{"compound": "HfSeS", "space_group": "P1̄", "method": "ML-r²SCAN", "widest phonon gap [cm-1]": 3}
{"compound": "YAu₂Si₂", "space_group": "I4/mmm", "method": "ML-r²SCAN", "elastic constant (C12) [GPa]": 70}
{"compound": "amorphous Hf65Cu35 oxide", "method": "ML-r2SCAN with HSE06's shift", "remark": "a learned potential made the glass; this method failed a lab check", "refractive index at 633 nm": 2.108}
{"compound": "RaHI", "space_group": "P4/nmm", "method": "ML-r2SCAN+rVV10", "estimated band gap with spin-orbit coupling [eV]": 3.16}
{"compound": "Ba₃SrAl₄In₄O₁₆", "space_group": "P2/c", "method": "ML-r2SCAN shifted to the HSE06 gap", "Abbe number": 37.9}
{"compound": "Y₃IrGe₃", "space_group": "Cmcm", "method": "ML-r²SCAN", "elastic constant (C13) [GPa]": 57}
{"compound": "K₃Na₃PbI₈", "space_group": "R3̄m", "method": "ML-r2SCAN+rVV10", "cohesive energy with spin-orbit coupling [eV/atom]": 2.52}
{"compound": "GeV₃O₉", "space_group": "Cc", "method": "ML-r2SCAN+U and HSE06", "largest longitudinal g [mV m/N]": 24}
{"compound": "La4ZrMnAg", "space_group": "C2/m", "method": "ML-r²SCAN", "resistivity times mean free path [×10⁻¹⁶ Ω m²]": 27.9}
{"compound": "KNa₅Lu₁₀O₁₈", "space_group": "C2/m", "method": "ML-r²SCAN", "estimated least direct gap [eV]": 3.99}
{"compound": "Sr₂Ta₂O₅N", "space_group": "P4/mmm", "method": "ML-r²SCAN", "universal anisotropy index": 0.48}
{"compound": "Sr₄MgAu₃", "space_group": "Im3̄", "method": "ML-r²SCAN", "reflectance (633 nm) [%]": 66.9}